Approximate values from a learned model for materials that may not exist.

crystal, symmetry, functional, remark, predicted band gap [eV]
FeTe₄W₂, "P1, triclinic", ML-hybrid DFT (HSE06), -, 0.16
Ag₂Cs₄MgP₂Sb₂, "P1̄, triclinic", ML-hybrid DFT (HSE06), -, 1.47
Sr2Pb3O8, R-3c, ML-G0W0 with spin-orbit coupling, -, 2.56
CuNa₂O₂, "C2/m, monoclinic", ML-hybrid DFT (HSE06), -, 3.14
Bi₄S₄Sr₂Te, "C2/m, monoclinic", ML-hybrid DFT (HSE06), -, 0.00
CoGeO₄, "I4₁md, tetragonal", ML-hybrid DFT (HSE06), -, 1.42
Ba2HfMoO6, I4/m, ML-hybrid DFT (HSE06), -, 1.15
Br₃₂Cd₇HgTl₁₆, "C2/m, monoclinic", ML-HSEsol, -, 2.77
Cl₆LiPdRb, "P312, trigonal", ML-hybrid DFT (HSE06), -, 2.82
CrMg₃₀O₃₂Ti, "P4/mmm, tetragonal", ML-hybrid DFT (HSE06), -, 2.39
Ag₃Li₂O₆RbS₂V₂, "P1̄, triclinic", ML-hybrid DFT (HSE06), -, 2.79
CuLuO₄Sr₂, "P4/mmm, tetragonal", ML-hybrid DFT (HSE06), -, 3.66
FO₃SiTl₃, "P6₃/m, hexagonal", ML-hybrid DFT (HSE06), -, 3.11
Ca2ZnHfS5, P2/m, ML-HSEsol, -, 1.62
As₃GeLi₂Rb₃, "C2/m, monoclinic", ML-hybrid DFT (HSE06), -, 1.16
Co₂La₄N₇P₂Zr₂, "Pmn2₁, orthorhombic", ML-hybrid DFT (HSE06), -, 0.00
Ce12Be2Co3OsO32, R3, ML-hybrid DFT (HSE06), -, 1.80
C₄Cl₈I₁₆O₂, "P3̄m1, trigonal", ML-hybrid DFT (HSE06), -, 1.96
CsRb3Sr2Cu6Te10, P-1, ML-hybrid DFT (HSE06), -, 0.00
RbBeScO3, P21/m, ML-hybrid DFT (HSE06), -, 5.69
In₉Mg₃P₂Se₄Sn₄Te₂, "C2, monoclinic", ML-hybrid DFT (HSE06), -, 0.00
Nb₆Ni₂P₁₆Si, "P3̄1m, trigonal", ML-hybrid DFT (HSE06), -, 0.00
Co₄IrNb, "F4̄3m, cubic", ML-hybrid DFT (HSE06), -, 0.00
HoMn₁₁O₃₅Sr₁₂, "Cmce, orthorhombic", ML-GW (G0W0 from r2SCAN), 4f levels left out, 2.97